ML estimates (not simulated directly).

We ran ML-DFT-r2SCAN on MnNb2Cr2Ga2Pd (space group C2/c) and found that its bulk modulus is 136 GPa.